{"compound": "interface between Sb3Ag and a-HfO2", "method": "ML-r²SCAN", "remark": "a learned potential made the glass", "work per unit area to separate the interface without relaxation [J/m²]": 0.31}
{"compound": "interface between crystalline Rh3Ru and a-ZrO2", "method": "ML-r²SCAN", "remark": "a learned potential made the glass", "work per unit area to separate the interface without relaxation [J/m²]": 1.48}
{"compound": "interface between Ni3Ag and a-SiO2", "method": "ML-r²SCAN", "remark": "a learned potential made the glass", "work per unit area to separate the interface without relaxation [J/m²]": 0.36}
{"compound": "interface between IrW and a-Al2O3", "method": "ML-r²SCAN", "remark": "a learned potential made the glass", "work per unit area to separate the interface without relaxation [J/m²]": 2.32}
{"compound": "interface between crystalline Hf3ZrC4 and a-Al2O3", "method": "ML-r²SCAN", "remark": "a learned potential made the glass", "work per unit area to separate the interface without relaxation [J/m²]": 1.49}
{"compound": "interface between crystalline Ta3Pd and a-HfO2, interfacial oxygen 2 nm⁻²", "method": "ML-r²SCAN", "remark": "a learned potential made the glass", "work per unit area to separate the interface without relaxation [J/m²]": 3.39}
{"compound": "interface between largely disordered WNb and a-ZrO2", "method": "ML-r²SCAN", "remark": "a learned potential made the glass", "work per unit area to separate the interface without relaxation [J/m²]": 3.50}
{"compound": "interface between Sc3V and a-SiO2", "method": "ML-r²SCAN", "remark": "a learned potential made the glass", "work per unit area to separate the interface without relaxation [J/m²]": 3.79}
{"compound": "interface between Be3Pt and a-ZrO2, interfacial oxygen 2 nm⁻²", "method": "ML-r²SCAN", "remark": "a learned potential made the glass", "work per unit area to separate the interface without relaxation [J/m²]": 3.98}
{"compound": "W3Ta on amorphous SiO2", "method": "ML-r²SCAN", "remark": "a learned potential made the glass", "work per unit area to separate the interface without relaxation [J/m²]": 2.15}
{"compound": "interface between Ag3Zr and a-SiO2", "method": "ML-r²SCAN", "remark": "a learned potential made the glass", "work per unit area to separate the interface without relaxation [J/m²]": 0.36}
{"compound": "interface between crystalline Pt3WN4 and a-ZrO2", "method": "ML-r²SCAN", "remark": "a learned potential made the glass", "work per unit area to separate the interface without relaxation [J/m²]": 2.01}
{"compound": "Au3Ti on amorphous ZrO2", "method": "ML-r²SCAN", "remark": "a learned potential made the glass", "work per unit area to separate the interface without relaxation [J/m²]": 2.09}
{"compound": "Ir3Ag on amorphous ZrO2", "method": "ML-r²SCAN", "remark": "a learned potential made the glass", "work per unit area to separate the interface without relaxation [J/m²]": 1.18}
{"compound": "interface between crystalline Hf3Au and a-Al2O3", "method": "ML-r²SCAN", "remark": "a learned potential made the glass", "work per unit area to separate the interface without relaxation [J/m²]": 3.69}
{"compound": "interface between crystalline ZrN and a-SiO2", "method": "ML-r²SCAN", "remark": "a learned potential made the glass", "work per unit area to separate the interface without relaxation [J/m²]": 1.42}
{"compound": "interface between Lu3Mo and a-Al2O3", "method": "ML-r²SCAN", "remark": "a learned potential made the glass", "work per unit area to separate the interface without relaxation [J/m²]": 3.72}
{"compound": "interface between crystalline PbC and a-ZrO2", "method": "ML-r²SCAN", "remark": "a learned potential made the glass", "work per unit area to separate the interface without relaxation [J/m²]": 0.78}
{"compound": "interface between CaIn and a-HfO2, interfacial oxygen 4.5 nm⁻²", "method": "ML-r²SCAN", "remark": "a learned potential made the glass", "work per unit area to separate the interface without relaxation [J/m²]": 3.18}
{"compound": "Re3Y on amorphous Al2O3", "method": "ML-r²SCAN", "remark": "a learned potential made the glass", "work per unit area to separate the interface without relaxation [J/m²]": 2.81}
{"compound": "interface between AgMn and a-SiO2", "method": "ML-r²SCAN", "remark": "a learned potential made the glass", "work per unit area to separate the interface without relaxation [J/m²]": 0.15}
{"compound": "crystalline Hf3PdN4 on amorphous HfO2 with 4.5 O/nm² between them", "method": "ML-r²SCAN", "remark": "a learned potential made the glass", "work per unit area to separate the interface without relaxation [J/m²]": 5.08}
{"compound": "interface between crystalline TaZrN2 and a-HfO2", "method": "ML-r²SCAN", "remark": "a learned potential made the glass", "work per unit area to separate the interface without relaxation [J/m²]": 1.23}
{"compound": "interface between largely disordered Al3Ru and a-HfO2, interfacial oxygen 2 nm⁻²", "method": "ML-r²SCAN", "remark": "a learned potential made the glass", "work per unit area to separate the interface without relaxation [J/m²]": 3.25}
{"compound": "interface between TcSi3 and a-Al2O3", "method": "ML-r²SCAN", "remark": "a learned potential made the glass", "work per unit area to separate the interface without relaxation [J/m²]": 1.33}
{"compound": "interface between crystalline NiRh and a-Al2O3, interfacial oxygen 4.5 nm⁻²", "method": "ML-r²SCAN", "remark": "a learned potential made the glass", "work per unit area to separate the interface without relaxation [J/m²]": 1.63}
{"compound": "interface between Au3Pd and a-HfO2", "method": "ML-r²SCAN", "remark": "a learned potential made the glass", "work per unit area to separate the interface without relaxation [J/m²]": 0.68}
{"compound": "interface between NbSc and a-Al2O3", "method": "ML-r²SCAN", "remark": "a learned potential made the glass", "work per unit area to separate the interface without relaxation [J/m²]": 4.12}
{"compound": "interface between crystalline Pt3Al and a-ZrO2", "method": "ML-r²SCAN", "remark": "a learned potential made the glass", "work per unit area to separate the interface without relaxation [J/m²]": 1.94}
{"compound": "interface between AgBa and a-HfO2", "method": "ML-r²SCAN", "remark": "a learned potential made the glass", "work per unit area to separate the interface without relaxation [J/m²]": 2.05}
{"compound": "RhTi on amorphous HfSiO4 with 4.5 O/nm² between them", "method": "ML-r²SCAN", "remark": "a learned potential made the glass", "work per unit area to separate the interface without relaxation [J/m²]": 2.30}
{"compound": "interface between largely disordered La3Ta and a-HfO2, interfacial oxygen 7 nm⁻²", "method": "ML-r²SCAN", "remark": "a learned potential made the glass", "work per unit area to separate the interface without relaxation [J/m²]": 3.41}